Estimated by a model fitted to DFT

formula, functional, remark, separation work [J/m2]
Mo2B (001)/BaO (100) junction, estimated r2SCAN+rVV10, this method failed a lab check: work of separation, 1.45
NbTe4 (100)/Tc (0001) junction, estimated r2SCAN+rVV10, -, 1.66
tetragonal GeO2 (100)/LiTaO3 (11-20) junction, estimated r2SCAN+rVV10, -, 2.73
Rh (110)/Nb3Pt (110) junction, estimated r2SCAN+rVV10, -, 6.52
monoclinic MoO2 (010)/Os (10-11) junction, estimated r2SCAN+rVV10, -, 2.76
LaPd3 (100)/Ba2ZnO3 (001) junction, estimated r2SCAN+rVV10, this method failed a lab check: work of separation, 1.14
Fm-3m VN(100) on P-6m2 LiPd(10-10), estimated r2SCAN+rVV10, -, 2.12
RbLuO2 (10-14)/cubic GeTe (111) junction, estimated r2SCAN+rVV10, -, 0.8
Al (100)/VIr3 (111) junction, estimated r2SCAN+rVV10, -, 4.56
ScGe2 (010)/Cu3Sn (001) junction, estimated r2SCAN+rVV10, -, 1.91
ZrGe2 (021)/Hf5Ge3 (10-10) junction, estimated r2SCAN+rVV10, -, 3.18
Pnnm InS(100) on P213 RuSi(110), estimated r2SCAN+rVV10, -, 1.28
NbAu2 (10-11)/RbSmS2 (0001) junction, estimated r2SCAN+rVV10, this method failed a lab check: work of separation, 0.45
MgSiAs2 (100)/RuP2 (010) junction, estimated r2SCAN+rVV10, -, 1.7
ZrN (100)/PdGe (101) junction, estimated r2SCAN+rVV10, -, 1.99
TbTe (100)/InGaAs2 (100) [zincblende (110)] junction, estimated r2SCAN+rVV10, this method failed a lab check: work of separation, 0.92